None of the values below was calculated or measured; each is a machine-learned estimate of what the named method would yield. Some random noise has been added.

For the nearest-neighbour configuration of an extra Cu atom between lattice sites and substitutional Mg in silicon, ML-HSE06 gives the neutral-pair binding energy as about 1.6 eV.
If you need the defect-defect binding energy for an extra Sc atom between lattice sites as a nearest neighbour of a single Pt atom replacing Si in silicon (remark: all defects neutral), ML-HSE06 gives about 1.7 eV.
According to ML-HSE06, the pair dissociation energy (energy needed to split the neutral pair into isolated neutral defects) for the nearest-neighbour pair of an extra Au atom between lattice sites and an extra Co atom between lattice sites in InGaAs2 (P-4m2) equals 0.9 eV.
Q: What is the ML-HSE06 neutral-pair binding energy for a single B interstitial immediately neighbouring Ru occupying one Al site in AlAs? A: 3.0 eV.
Evaluating the binding energy of the added interstitial for the defect in silicon made by adding the Mo interstitial to the P2V complex (remark: all defects neutral) with ML-HSE06 gives 2.7 eV.
The ML-r2SCAN+rVV10 result for the work of separation of CuPd(110) on In2O3(110) (bixbyite structure) with 4.1 atoms of Cl per square nanometre between them (remark: this method failed a lab check: a work of adhesion's change between two substrates) is 0.36 J/m2.
The short answer is that the ML-HSE06 pair binding energy (energy of the isolated neutral defects minus that of the neutral pair) for the N_O substitutional defect as a nearest neighbour of Se on the O sublattice in crystalline InGaZnO4, with Ga and Zn ordered in rows is -0.01 eV.
ML-r2SCAN | an interstitial Ta atom at the boundary between Si(111) and a film of PtSn (remark: an idealized interface) | interface segregation energy (referenced to the dopant inside the semiconductor, negative if the best interface site attracts it) | -2.15 eV
Using ML-r2SCAN, we find that the relaxed interfacial work of separation for Ni(001)/MgGa2O4(001) (spinel structure) with 7.9 atoms/nm² of S between film and substrate (remark: not checked against measurements) is about 0.0 J/m2.
For the C_Si substitutional defect at the Ti/SiGe(001) interface (remark: an idealized interface), ML-r2SCAN gives the interface segregation energy (lowest-energy interface site minus semiconductor bulk site) as about -1.3 eV.
